Surrogate-model predictions

4H-SiC, P_Si-Mn_i pair | estimated HSE06 | pair binding energy (P_Si(+1) + Mn_i(+2) → P_Si–Mn_i(+3)) -0.95 eV
alpha-GaN, single Fe atom replacing Ga immediately neighbouring a single Hf atom replacing Ga | ML-estimated HSE06 | binding energy associated with Fe_Ga(0) + Hf_Ga(+1) → Fe_Ga–Hf_Ga(+1) 0.09 eV
monoclinic HfO2 (space group P21/c), nearest-neighbour pair of the S-on-O substitution and Ni at an interstitial site | ML-predicted HSE06 | pair binding energy at total charge 0 0.65 eV
α-Al2O3, substitutional Zr on the Al site as a nearest neighbour of substitutional Be on the Al site | ML-predicted HSE06 | complex binding energy for total charge 0 0.81 eV